Approximate values from a learned model for possibly hypothetical materials.

| formula | space group | method | remark | predicted electronic band gap [eV] |
|---|---|---|---|---|
| PbCa$_{2}$Te$_{3}$ | P4/nmm | ML-HSE06 | - | 1.51 |
| AuCs$_{4}$Br$_{2}$Cl | P2/m | ML-HSE06 | - | 4.15 |
| Bi2VTe5 | P4/mmm | ML-HSE06 | - | 0.00 |
| YGdNaRbS$_{4}$ | P$\bar{1}$ | ML-HSE06 | - | 3.32 |
| Dy3Ga5O12 | Ia-3d | ML-HSEsol | 4f levels left out | 5.35 |
| BaHgZnP2 | Pnma | ML-HSE06+D3 | - | 0.76 |
| FeCuSiS$_{4}$ | I$\bar{4}$ | ML-GW (G0W0@HSE06) | - | 1.82 |
| VCu$_{2}$AgTe$_{4}$ | P$\bar{4}$2m | ML-HSE06 | - | 1.09 |
| RhMgLiH$_{6}$ | P$\bar{4}$3m | ML-evGW0 | - | 5.02 |
| Sn$_{2}$MgBaSe$_{6}$ | P$\bar{6}$ | ML-HSE06 | - | 1.57 |
| NiFe5O9 | P-1 | ML-HSE06 | - | 1.47 |
| TaLi$_{3}$Te$_{4}$ | I$\bar{4}$2m | ML-HSE06 | - | 2.13 |
| SrZr(PO4)2 | P21/m | ML-HSE06 | - | 6.09 |
| WO$_{2}$F$_{2}$ (tungsten difluoride dioxide) | R3c | ML-G0W0 with spin-orbit coupling | - | 5.86 |
| ZnGaRh$_{2}$Hf$_{2}$ | I$\bar{4}$2d | ML-HSE06 | - | 0.00 |
| Ca$_{2}$Ge$_{3}$As$_{3}$PdPt$_{12}$ | P$\bar{3}$m1 | ML-HSE06 | - | 0.00 |
| Si$_{6}$SnSeS$_{16}$ | Cc | ML-HSE06 | - | 2.50 |
| KZrBeAuO5 | R-3c | ML-DD-r²SCANH with spin-orbit coupling | - | 4.20 |
| Cd$_{3}$V$_{2}$O$_{8}$ (cadmium orthovanadate) | C2/c | ML-HSE06 | - | 4.23 |
| Li$_{2}$KSb | Fm$\bar{3}$m | ML-HSE06 | - | 1.69 |
| NbVO$_{4}$ | C2/m | ML-HSE06 | - | 2.73 |
| IrMgCl$_{6}$ | P$\bar{3}$1c | ML-HSE06 | - | 0.88 |
| Ag$_{3}$Br$_{3}$F | Cmcm | ML-HSE06 | - | 0.00 |
| W$_{2}$VMnS$_{8}$ | Pmm2 | ML-HSE06 | - | 0.27 |
| CsLaO2 | R-3m | ML-DD-r²SCANH with spin-orbit coupling | - | 5.16 |
| HfTi3S8 | P-1 | ML-HSE06 | - | 1.01 |
| VNb$_{7}$Te$_{14}$O$_{2}$ | P$\bar{6}$m2 | ML-HSE06 | - | 0.00 |
| Ba4Ge2Te5S5 | Pnna | ML-HSE06 | - | 1.45 |
| Sr3Ga4O9 | P-1 | ML-GW (G0W0@r²SCAN) | - | 5.56 |
| BiAs3 | R3m | ML-HSE06 | - | 0.00 |
| Sr8SnF18 | P63/mmc | an ML model of an optimally tuned hybrid | - | 7.80 |
| In$_{2}$Ca$_{2}$O$_{5}$ | Pnma | ML-HSE06 | - | 2.74 |